Please note that all values here are machine-learned estimates of the indicated method's results, not actual calculations or measurements. Some random noise has been added.

The entry for lithium at an interstitial site at an interface site in the a-Ta0.8B0.2O2.3/Si3Ge(001) stack (remark: an idealized interface; a learned potential made the glass) records the ML-r²SCAN segregation energy (energy change on moving the dopant from inside the semiconductor to its most stable interface site) as -2.37 eV.
For the Ir2Si/Ge(001) heterointerface hosting aluminum on a host lattice site (remark: an idealized interface), the ML-r²SCAN minimum segregation energy (interface minus semiconductor interior, at the most favourable site) is about -0.53 eV.
Checked the ML-r²SCAN dopant segregation energy (best interface site relative to the semiconductor interior, negative if the interface is preferred) for interstitial ruthenium at the interface of Mo3Ge on SiGe(110) (remark: an idealized interface) and got -2.5 eV.
The ML-r²SCAN value of the energy of segregation (dopant at the optimal interface site minus dopant in the semiconductor) for one platinum atom in an interstitial position at the boundary between Si(001) and a film of V3Ge (remark: an idealized interface) is about -2.4 eV.
Property: interface segregation energy; system: an extra sulfur atom between lattice sites sitting between the Y film and the Si(110) surface (remark: an idealized interface); ML-r²SCAN value: about -3.98 eV.
With exchange and correlation described by ML-r²SCAN, the dopant segregation energy (positive if the dopant prefers the semiconductor interior to every interface site) for the Sc_i defect at an interface site in the ZrRh3 (relaxed from COD 1539035)/Si(001) stack (remark: an idealized interface) is about -3.2 eV.
Within the ML-r²SCAN approximation, the dopant segregation energy for the V3Si (A15)/SiGe(110) heterointerface hosting a substitutional antimony atom (remark: an idealized interface) takes the value -0.7 eV.
With the ML-r²SCAN functional, the interface segregation energy for the C_i defect at the interface of Si(001) with an overlayer of a-Ga2O3 (remark: an idealized interface; a learned potential made the glass) works out to -0.7 eV.
The interfacial segregation energy for an interstitial iron atom sitting between the Mg film and the Si(111) surface (remark: an idealized interface), according to ML-r²SCAN, is -1.79 eV.
In this work, the interface segregation energy (lowest-energy interface site minus semiconductor bulk site) for substitutional germanium at the interface of Si(001) with an overlayer of Ti5Sn3 (relaxed from COD 1541129) (remark: an idealized interface) at the ML-r²SCAN level is 0.04 eV.
In the ML-r²SCAN description of aluminum at an interstitial site at the interface of Si(001) with an overlayer of PdGa5 (remark: an idealized interface), the interfacial dopant segregation energy is about -2.5 eV.
The ML-r²SCAN functional places the segregation energy (final minus initial energy as the dopant leaves the semiconductor interior for the best interface site) for hafnium at an interstitial site located at the Ge(111)/MoSi2 boundary (remark: an idealized interface) at about -2.4 eV.
